Estimates from a network trained on simulations for known or invented materials (not calculations):

ordered Hf0.5Zr0.5Ni3 (P4/mmm, no. 123) by ML-r²SCAN => elastic constant (C12) 144 GPa
Ni2IrRuW2O12 (Cm, no. 8) by ML-r²SCAN => elastic constant (C12) 114 GPa
MnTeSe (F-43m, no. 216) by ML-r²SCAN => elastic constant (C12) 27 GPa
Ca8Zn2Ga (C2/m, no. 12) by ML-r²SCAN => elastic constant (C12) 16 GPa
Li3TaO4 (Pnma) by ML-r²SCAN => elastic constant (C12) 42 GPa
InGa3SeS3 (R-3m) by ML-r2SCAN+rVV10 => elastic constant (C12) 29 GPa
Ca2AcNbCo2Sb2As4 (Pmn21) by ML-r²SCAN => elastic constant (C12) 39 GPa
Mn2PtGe (P4/mmm, no. 123) by ML-r²SCAN => elastic constant (C12) 89 GPa
Y2Zr7Bi4As4Pd (C2/m) by ML-r2SCAN+rVV10 => elastic constant (C12) 64 GPa
Fe3RhF12 (Im-3m, no. 229) by ML-r²SCAN => elastic constant (C12) 47 GPa
Si3S4 (P6222, no. 180) by ML-r2SCAN+rVV10 and r2SCAN => elastic constant (C12) 15 GPa
Y5Se4Zr (Pnnm, no. 58) by ML-r2SCAN+rVV10 => elastic constant (C12) 53 GPa